monoclinic Gd2Ti5In3Co4Ir2 (P2/m) was studied in ML-r2SCAN meta-GGA, where its Drude plasma frequency equals 2.25 eV.

cubic BaSi2AgSnAu (Pm-3m) was studied in ML-r2SCAN meta-GGA, where its Drude plasma frequency equals 4.73 eV.

tetragonal Nd2Sc2Pd2N (P4/mbm) was studied in ML-r2SCAN meta-GGA, where its Drude plasma frequency equals 2.84 eV.

Within ML-r2SCAN meta-GGA, Sc6Ca2CO (Fm-3m) is found to have a Drude plasma frequency of 2.12 eV.

Within ML-r2SCAN meta-GGA, triclinic Y11Al3Te2As2S4 (P-1) is found to have a Drude plasma frequency of 2.22 eV.

ScNb2Mn3 (P4/mmm) was studied in ML-r2SCAN meta-GGA, where its Drude plasma frequency equals 3.89 eV.

Within ML-r2SCAN meta-GGA, Ga6InSn (P4/mmm) is found to have a Drude plasma frequency of 9.66 eV.

orthorhombic HfFeIn5 (Cmcm) was studied in ML-r2SCAN meta-GGA, where its Drude plasma frequency equals 3.14 eV.

tetragonal Sc16CrAl47 (I4/mmm) was studied in ML-r2SCAN meta-GGA, where its Drude plasma frequency equals 3.18 eV.

tetragonal Zn3RhIr2Sn3 (I-4m2) was studied in ML-r2SCAN meta-GGA, where its Drude plasma frequency equals 5.00 eV.

Within ML-r2SCAN meta-GGA, tetragonal SrRh2Si2 (I4/mmm) is found to have a Drude plasma frequency of 4.02 eV.

Within ML-r2SCAN meta-GGA, tetragonal DyPd4As3 (P4/mmm) is found to have a Drude plasma frequency of 4.62 eV.

Mn3AlGa2 (P4/mmm) was studied in ML-r2SCAN meta-GGA, where its Drude plasma frequency equals 3.86 eV.

cubic Y6ScS8 (Fm-3m) was studied in ML-r2SCAN+rVV10, where its Drude plasma frequency equals 4.48 eV.

hexagonal ErPdAs (P6_3/mmc) was studied in ML-r2SCAN meta-GGA, where its Drude plasma frequency equals 2.13 eV.

Nb7V7Sn3P3C4 (P4/nmm) was studied in ML-r2SCAN meta-GGA, where its Drude plasma frequency equals 2.78 eV.